Predictions of a model fitted to DFT for real and hypothetical materials (not calculations):

ML-r²SCAN run on Sc4Pt2Au (R-3m) finished: elastic constant C12 = 97 GPa
ML-r²SCAN run on AuNiCuGe2 (I-4m2) finished: elastic constant C12 = 101 GPa